Surrogate-model predictions for known or invented materials (not calculations)

With ML-r2SCAN+rVV10, we obtain for amorphous Y0.84Lu0.16OxNy (N/(N+O) = 0.5) (remark: a learned potential made the glass) a density of 5.68 g/cm³. With ML-r2SCAN+rVV10, we obtain for amorphous Ge17Te46S37 (remark: a learned potential made the glass) a density of 4.33 g/cm³. Calculations on amorphous Na0.62Si0.21Ta0.17O1.155 with ML-r2SCAN+rVV10 (remark: a learned potential made the glass) yield a density of 3.87 g/cm³. Calculations on amorphous Si70Ca18Ir12 oxide with ML-r2SCAN+rVV10 (remark: a learned potential made the glass) yield a density of 3.07 g/cm³. With ML-r2SCAN+rVV10, we obtain for amorphous Ta0.55Bi0.32Ti0.13O2.115 (remark: a learned potential made the glass) a density of 7.73 g/cm³. Calculations on amorphous SnO2-Al2O3-In2O3 (20 mol% Al2O3 and 9 mol% In2O3, balance SnO2) with ML-r2SCAN+rVV10 (remark: a learned potential made the glass) yield a density of 5.84 g/cm³. Calculations on amorphous Co71Al20Zr9 with ML-r²SCAN (remark: a learned potential made the glass) yield a density of 7.38 g/cm³. With ML-r2SCAN+rVV10, we obtain for amorphous Y0.68Ti0.16Al0.1B0.06O1.58 (remark: a learned potential made the glass) a density of 4.73 g/cm³. Calculations on amorphous Ga0.35Sn0.28In0.27Al0.1O1.64 with ML-r2SCAN+rVV10 (remark: a learned potential made the glass) yield a density of 5.99 g/cm³. Calculations on amorphous Si36Ge18Te46 with ML-r2SCAN+rVV10 (remark: a learned potential made the glass) yield a density of 4.47 g/cm³. With ML-r2SCAN+rVV10, we obtain for amorphous Si0.66Zr0.18Ba0.16OxNy (N/(N+O) = 0.36) (remark: a learned potential made the glass) a density of 3.76 g/cm³. Calculations on amorphous Ti70Nb25La5 oxide with ML-r2SCAN+rVV10 (remark: a learned potential made the glass) yield a density of 4.30 g/cm³.